A fitted model's guesses for known or invented materials (not simulated directly)

Compound & Symmetry & System & Functional & Remark & (+/0) thermodynamic transition level above the valence band edge [eV] \\
\hline
MgSc₂Se₄ & Fd3̄m, No. 227 & substitutional Zr impurity at the Sc site (ZrSc) & ML-r²SCAN with HSE06 band edges & further charges may be stable & 1.78 \\
PbSe & Fm-3m & Se vacancy & ML-DD-RSH-CAM & further charges may be stable & 0.57 \\
Sn₃O₃N₂ & Cmcm, No. 63 & O-on-N antisite (ON) & ML-DD-RSH-CAM & further charges may be stable & 2.75 \\
MgGeN₂ & I4̄2d, No. 122 & N vacancy defect (VN) & ML-r²SCAN with HSE06 band edges & further charges may be stable & 2.74 \\